Surrogate-model predictions

{"compound": "AuI(001) covered by CoSi(110)", "method": "estimated r2SCAN+rVV10", "remark": "this method failed a lab check: work of separation", "work of separation per unit area [J/m2]": 0.4}
{"compound": "I4/mcm Ba3TiS5(001) on Fm-3m LiBr(100)", "method": "estimated r2SCAN+rVV10", "work of separation per unit area [J/m2]": 0.37}